A fitted model's guesses (not simulated directly):

Calculations on the (010) surface of Hf3NbSi (Cmcm) with ML-r²SCAN+rVV10 yield a surface energy of 2.26 J/m2.
Calculations on non-crystalline 77.3SiO2-11P2O5-7.4La2O3-4.3Al2O3 (mol%) with ML-r²SCAN+rVV10 (remark: a learned potential made the glass) yield a Young's modulus of 61 GPa.
With ML-r²SCAN with HSE06 band edges, we obtain for a Sn_In center in In3Mo2S7 (P-6, hexagonal) (remark: further charges may be stable) a transition level above valence band (+1/0) of 0.92 eV.
With ML-HSE06 on a learned potential's paths, we obtain for O interstitial migration in Ca2CuHgO4 (R-3, rhombohedral) (ion charge: -2, path: the easiest) a migration barrier of 1.13 eV.